Learned estimates of DFT results for possibly hypothetical materials (not calculations).

Sr2In2IrPb (F-43m) was studied in ML-r2SCAN, where its spectral reflectance R(λ) at 633 nm equals 56.7 %.

Within ML-r2SCAN, W2ZnB2 (Pnnm) is found to have a spectral reflectance R(λ) at 633 nm of 51.0 %.

tetragonal NbVPd₂ intermetallic (P4/mmm) was studied in ML-r2SCAN, where its spectral reflectance R(λ) at 633 nm equals 64.2 %.

tetragonal Co₆Zn₂CN (P4/mmm) was studied in ML-r2SCAN, where its spectral reflectance R(λ) at 633 nm equals 52.8 %.

tetragonal La₂MgAg₃Zn₄ intermetallic (P4̄m2) was studied in ML-r2SCAN, where its spectral reflectance R(λ) at 633 nm equals 65.2 %.

monoclinic Mg₃PtGa₃ intermetallic (C2/m) was studied in ML-r2SCAN, where its spectral reflectance R(λ) at 633 nm equals 65.8 %.

Within ML-r2SCAN, tetragonal AlSnGeBiP₁₂ (P4/mmm) is found to have a spectral reflectance R(λ) at 633 nm of 48.7 %.

Within ML-r2SCAN, monoclinic YMgIn intermetallic (C2/m) is found to have a spectral reflectance R(λ) at 633 nm of 53.7 %.

La2Ti (Cmcm) was studied in ML-r2SCAN, where its spectral reflectance R(λ) at 633 nm equals 67.8 %.

Within ML-r2SCAN, tetragonal ordered CaMgSn₀.₅Si₀.₅ (P4mm) is found to have a spectral reflectance R(λ) at 633 nm of 52.7 %.

Ga14HfSn (Amm2) was studied in ML-r2SCAN, where its spectral reflectance R(λ) at 633 nm equals 80.8 %.

orthorhombic Mo₂CrBe₂ intermetallic (Immm) was studied in ML-r2SCAN, where its spectral reflectance R(λ) at 633 nm equals 59.2 %.

trigonal Hf₃Nb₂ZnCu₆ intermetallic (P312) was studied in ML-r2SCAN, where its spectral reflectance R(λ) at 633 nm equals 54.3 %.

hexagonal Ti₄AlSN₂ (P6̄m2) was studied in ML-r2SCAN, where its spectral reflectance R(λ) at 633 nm equals 51.9 %.

Within ML-r2SCAN, La2Ni6ZnAs (I4/mcm) is found to have a spectral reflectance R(λ) at 633 nm of 59.4 %.

Within ML-r2SCAN, orthorhombic barium silver antimonide (Ba₂AgSb₃) (Fmmm) is found to have a spectral reflectance R(λ) at 633 nm of 44.0 %.